These calculated values have been blurred a little, so none is exact

{"formula": "HfO2", "sg": "P21/c", "case": "Ta migration by the vacancy mechanism, monoclinic, on Hf's site, paired with a vacancy of Hf, charge -3", "xc": "approximate HSE06", "migration energy (along [0 0 1]) [eV]": 3.74}